Machine-learning estimates, not calculations

La2BiO2(101)/RuAl(111) interface by ML-predicted r²SCAN+rVV10 → interfacial work of separation 2.67 J/m^2
CaPtO3(011)/cubic CdSe(100) interface by ML-predicted r²SCAN+rVV10 → interfacial work of separation 1.18 J/m^2
CaTi2O4(001)/Ag(110) interface by ML-predicted r²SCAN+rVV10 → interfacial work of separation 1.51 J/m^2
P4/mmm FePt(001) on Fd-3m Ti2C(111) by ML-predicted r²SCAN+rVV10 → interfacial work of separation 4.99 J/m^2
1T'-MoTe2(001)/ThIr5(10-10) interface by ML-predicted r²SCAN+rVV10 → interfacial work of separation 1.76 J/m^2
Be(0001) on MoB2(01−12) (rhombohedral MoB2 structure) by ML-predicted r²SCAN+rVV10 (remark: this method has passed no lab check, and failed one on pairs that react) → interfacial work of separation 3.3 J/m^2
RuSb2(010)/SrMg2N2(0001) interface by ML-predicted r²SCAN+rVV10 → interfacial work of separation 0.73 J/m^2
MgCu2(100)/ZrSiSe(001) interface by ML-predicted r²SCAN+rVV10 → interfacial work of separation 1.2 J/m^2